Output of a DFT surrogate for possibly hypothetical materials

Q: What does ML-DFT (r2SCAN) give for CaAl4 (Imma)?
A: The energy width ΔE of the hyperbolic window is 0.000 eV.

Task: estimate the ML-DFT (r2SCAN) result for Ni₂PdV (#123).
Answer: energy width ΔE of the hyperbolic window 0.000 eV

Task: estimate the ML-DFT (r2SCAN) result for Pt3Ag4 (C2/m).
Answer: energy width ΔE of the hyperbolic window 0.000 eV

Q: What does ML-DFT (r2SCAN) give for Hf₂Rh₂Zr₃ (#12)?
A: The energy width ΔE of the hyperbolic window is 0.000 eV.

Q: What does ML-DFT (r2SCAN) give for Ga₆NbSn₆Ti₂Zr (#123)?
A: The energy width ΔE of the hyperbolic window is 0.000 eV.

Task: estimate the ML-DFT (r2SCAN) result for AlAu6Ge (Fmmm).
Answer: energy width ΔE of the hyperbolic window 0.000 eV

Task: estimate the ML-DFT (r2SCAN) result for Ge₄PdRh₃Sr₂ (#115).
Answer: energy width ΔE of the hyperbolic window 0.000 eV

Task: estimate the ML-DFT (r2SCAN) result for Mg₆NiPt₅ (#65).
Answer: energy width ΔE of the hyperbolic window 0.000 eV

Q: What does ML-DFT (r2SCAN) give for Sb₅WZr₁₀ (#97)?
A: The energy width ΔE of the hyperbolic window is 0.000 eV.

Q: What does ML-DFT (r2SCAN) give for TiPdIn2 (Pmmn)?
A: The energy width ΔE of the hyperbolic window is 0.000 eV.

Q: What does ML-DFT (r2SCAN) give for GaHf₂Ni (#166)?
A: The energy width ΔE of the hyperbolic window is 0.000 eV.

Q: What does ML-DFT (r2SCAN) give for Ag₃Ba₆GaMg₄Pd₃ (#123)?
A: The energy width ΔE of the hyperbolic window is 0.000 eV.

Task: estimate the ML-DFT (r2SCAN) result for Al₂AuLa₃Y₃ (#189).
Answer: energy width ΔE of the hyperbolic window 0.000 eV

Task: estimate the ML-DFT (r2SCAN) result for InLa₃Zn (#12).
Answer: energy width ΔE of the hyperbolic window 0.000 eV

Q: What does ML-DFT (r2SCAN) give for Au₄CoIr₂Si₃ (#115)?
A: The energy width ΔE of the hyperbolic window is 0.000 eV.

Task: estimate the ML-DFT (r2SCAN) result for Co₄Ga₈Gd₂Ru₆Sr (#71).
Answer: energy width ΔE of the hyperbolic window 0.000 eV

Q: What does ML-DFT (r2SCAN) give for Cu₁₀MnNi₄Pt₉ (#71)?
A: The energy width ΔE of the hyperbolic window is 0.000 eV.

Q: What does ML-r2SCAN+rVV10 give for HfS₄SbTa (#156)?
A: The energy width ΔE of the hyperbolic window is 0.471 eV.

Q: What does ML-DFT (r2SCAN) give for CMo₂RuZn (#123)?
A: The energy width ΔE of the hyperbolic window is 0.000 eV.

Q: What does ML-DFT (r2SCAN) give for Al₆Cu₄Ir₂La (#4)?
A: The energy width ΔE of the hyperbolic window is 0.000 eV.

Task: estimate the ML-DFT (r2SCAN) result for IrNi₆Rh (#123).
Answer: energy width ΔE of the hyperbolic window 0.000 eV

Task: estimate the ML-DFT (r2SCAN) result for C₃In₅ (#140).
Answer: energy width ΔE of the hyperbolic window 0.000 eV

Q: What does ML-DFT (r2SCAN) give for CaIn4Si10 (P-3m1)?
A: The energy width ΔE of the hyperbolic window is 0.001 eV.

Task: estimate the ML-DFT (r2SCAN) result for Al₅Ga₂HfPPd₅ (#123).
Answer: energy width ΔE of the hyperbolic window 0.000 eV

Q: What does ML-DFT (r2SCAN) give for Ba2In4Ga2PtAu (P-6m2)?
A: The energy width ΔE of the hyperbolic window is 0.000 eV.

Q: What does ML-DFT (r2SCAN) give for BaCa₂Sn (#139)?
A: The energy width ΔE of the hyperbolic window is 0.000 eV.

Q: What does ML-DFT (r2SCAN) give for HfMg₁₄Y (#38)?
A: The energy width ΔE of the hyperbolic window is 0.000 eV.

Q: What does ML-DFT (r2SCAN) give for RaZn5B2 (Immm)?
A: The energy width ΔE of the hyperbolic window is 0.000 eV.

Q: What does ML-DFT (r2SCAN) give for Co₂Si₃ (#164)?
A: The energy width ΔE of the hyperbolic window is 0.000 eV.

Task: estimate the ML-DFT (r2SCAN) result for Mo26Sb (R-3m).
Answer: energy width ΔE of the hyperbolic window 0.000 eV

Q: What does ML-DFT (r2SCAN) give for Ag₂Cu₃Li₂ (#12)?
A: The energy width ΔE of the hyperbolic window is 0.000 eV.

Q: What does ML-DFT (r2SCAN) give for AgSi₃Sm₂ (#194)?
A: The energy width ΔE of the hyperbolic window is 0.000 eV.